Surrogate-model predictions for materials that may not exist.

ML-r2SCAN predicts that a (10-1)-oriented Cu2 La1 Tm2 surface (P2_1/m) has a work function of 2.96 eV.
ML-r2SCAN gives a (112)-oriented Cu1 Si2 Ta1 surface (P4/nmm) a work function of 4.69 eV.